Machine-learning estimates, not calculations

1. SrHg (100) on top of NaInSe2 (10-14): ML-estimated r2SCAN+rVV10 (remark: this method failed a lab check: work of separation) separation work 1.78 J m⁻²
2. LaSe (100) on top of PtIn2 (110): ML-estimated r2SCAN+rVV10 separation work 1.52 J m⁻²
3. I4/mmm Gd2BiO2(001) on Cmcm La3TaO7(001): ML-estimated r2SCAN+rVV10 (remark: this method failed a lab check: work of separation) separation work 2.05 J m⁻²
4. Pt3Ge2 (100) on top of Mo3Ga (110): ML-estimated r2SCAN+rVV10 separation work 4.06 J m⁻²
5. Ag (100) on top of RuSb2 (101): ML-estimated r2SCAN+rVV10 (remark: this method failed a lab check: work of separation) separation work 1.86 J m⁻²
6. CdO (100) on top of cubic ZnS (100): ML-estimated r2SCAN+rVV10 separation work 0.98 J m⁻²
7. BaCl2 (100) on top of Bi2MgO6 (100): ML-estimated r2SCAN+rVV10 separation work 0.8 J m⁻²
8. ThP (100) on top of hexagonal BN (0001): ML-estimated r2SCAN+rVV10 (remark: this method failed a lab check: work of separation) separation work 0.33 J m⁻²
9. Ag (100) on top of Bi2O2Te (112): ML-estimated r2SCAN+rVV10 (remark: this method failed a lab check: work of separation) separation work 1.03 J m⁻²
10. Au (110) on top of LaCuOSe (100): ML-estimated r2SCAN+rVV10 (remark: this method failed a lab check: work of separation) separation work 1.25 J m⁻²
11. AlB2 (0001) on top of Ni2Ge (100): ML-estimated r2SCAN+rVV10 separation work 3.09 J m⁻²
12. FeNi (001) on top of ScSi (111): ML-estimated r2SCAN+rVV10 separation work 3.12 J m⁻²
13. NbRu (110) on top of MgI2 (01-11): ML-estimated r2SCAN+rVV10 (remark: this method failed a lab check: work of separation) separation work 1.13 J m⁻²
14. TmIn3 (110) on top of HfW2 (110): ML-estimated r2SCAN+rVV10 separation work 3.37 J m⁻²
15. HfW2 (111) on top of Rb2Te (111): ML-estimated r2SCAN+rVV10 (remark: this method failed a lab check: work of separation) separation work 0.84 J m⁻²
16. SnS2 (0001) on top of Zr2N2S (0001): ML-estimated r2SCAN+rVV10 separation work 0.62 J m⁻²
17. Co2Al9 (101) on top of VP (10-10): ML-estimated r2SCAN+rVV10 separation work 2.55 J m⁻²
18. BiO2 (001) on top of CdF2 (111): ML-estimated r2SCAN+rVV10 separation work 0.79 J m⁻²
19. P6/mmm YCo5(0001) on R-3c IrF3(0001): ML-estimated r2SCAN+rVV10 (remark: this method failed a lab check: work of separation) separation work 3.17 J m⁻²
20. Zr (0001) on top of Ca4Bi2O (001): ML-estimated r2SCAN+rVV10 (remark: this method failed a lab check: work of separation) separation work 1.35 J m⁻²
21. YCu5 (0001) on top of YbPd (111): ML-estimated r2SCAN+rVV10 separation work 3.27 J m⁻²
22. CaI2 (0001) on top of Pd3P2S8 (0001): ML-estimated r2SCAN+rVV10 separation work 0.11 J m⁻²
23. Cu3Ge (100) on top of SrMoO4 (101): ML-estimated r2SCAN+rVV10 (remark: this method failed a lab check: work of separation) separation work 0.48 J m⁻²
24. rhombohedral MoS2 (0001) on top of Ba4As2O (001): ML-estimated r2SCAN+rVV10 separation work 0.54 J m⁻²